Estimated by a model fitted to DFT

Formula, Functional, Remark, Work of separation [J/m²]
Hf(0001)/La₂BiO₂(103) interface, estimated r2SCAN+rVV10, -, 2.3
Ca(001) on B-ended Mo2B(001) (CuAl2 structure), estimated r2SCAN+rVV10, "this method has passed no lab check, and failed one on pairs that react", 2.48
Nb₂AlC(101̄0)/NiB(010) interface, estimated r2SCAN+rVV10, -, 2.74
LiTl(100)/GaAs(110) interface, estimated r2SCAN+rVV10, this method failed a lab check: work of separation, 1.2
CaIr₂P₂(101̄0)/NdPdBi(100) interface, estimated r2SCAN+rVV10, -, 2.22
AlTi₄N₃(0001)/PtTe₂(0001) interface, estimated r2SCAN+rVV10, -, 2.43
Ni₃C(101̄4)/NdTe(100) interface, estimated r2SCAN+rVV10, -, 2.52
WO₂(100)/Au(001) interface, estimated r2SCAN+rVV10, "this method has passed no lab check, and failed one on pairs that react", 1.46
TiAl-ended Ti₃AlN(111)/Sb(0001) interface, estimated r2SCAN+rVV10, "this method has passed no lab check, and failed one on pairs that react", 1.74
NiSi(001)/LuPd(100) interface, estimated r2SCAN+rVV10, -, 3.52
NbB(001)/Nd₂O₂Te(103) interface, estimated r2SCAN+rVV10, this method failed a lab check: work of separation, 1.59
Pnma SrHfO3(001) on F-43m BAs(110), estimated r2SCAN+rVV10, -, 1.88
CoGe(001)/c-BN(100) interface, estimated r2SCAN+rVV10, this method failed a lab check: work of separation, 3.02
F-43m InSb(111)A on P-3m1 SrMg2Bi2(0001), estimated r2SCAN+rVV10, -, 0.87
LiH(100)/Si₃Ge(112) [diamond structure (110)] interface, estimated r2SCAN+rVV10, -, 0.46
Mo₂C(010)/MgCl₂(0001) interface, estimated r2SCAN+rVV10, this method failed a lab check: work of separation, 0.45